{"compound": "AlP(110) slab", "space_group": "F4̄3m, #216", "method": "ML-r2SCAN meta-GGA", "VBM depth below vacuum [eV]": 5.95}
{"compound": "Rb12Sc3In11O26", "space_group": "R3", "system": "(11-20) surface", "method": "ML-r2SCAN meta-GGA", "VBM depth below vacuum [eV]": 3.14}
{"compound": "FeMoO4", "space_group": "P-421m", "system": "(110) surface", "method": "ML-r2SCAN+U", "VBM depth below vacuum [eV]": 5.90}
{"compound": "Ga₃BC₃(112̄0) slab", "space_group": "P3̄c1, #165", "method": "ML-r2SCAN meta-GGA", "VBM depth below vacuum [eV]": 4.65}
{"compound": "HgMnO₂(110) slab", "space_group": "C2/m, #12", "method": "ML-r2SCAN+rVV10", "VBM depth below vacuum [eV]": 5.26}
{"compound": "BaMoO₄(31̄2̄1) slab", "space_group": "R3, #146", "method": "ML-r2SCAN meta-GGA", "VBM depth below vacuum [eV]": 7.05}
{"compound": "KAsF₆(022̄1) slab", "space_group": "R3̄, #148", "method": "ML-r2SCAN+rVV10", "VBM depth below vacuum [eV]": 9.96}
{"compound": "CuIn₃P₂S₂(100) slab", "space_group": "P4̄m2, #115", "method": "ML-r2SCAN meta-GGA", "VBM depth below vacuum [eV]": 5.02}